Surrogate-model predictions

Ti(0001) bonded to LiGaO₂(100) by ML-estimated r2SCAN+rVV10 (remark: this method failed a lab check: a work of adhesion's change between two substrates) → work of separation 3.02 J/m²
D88 Ti₅Si₃(101̄0)/orthorhombic Cs₂P₃(100) interface by ML-estimated r2SCAN+rVV10 (remark: this method failed a lab check: work of separation) → work of separation 1.24 J/m²
cubic TbHg(111)/α2-Ti₃Al(0001) interface by ML-estimated r2SCAN+rVV10 → work of separation 2.84 J/m²
tetragonal MnIr(110)/cubic Rb₂PtCl₆(110) interface by ML-estimated r2SCAN+rVV10 (remark: this method failed a lab check: work of separation) → work of separation 1.35 J/m²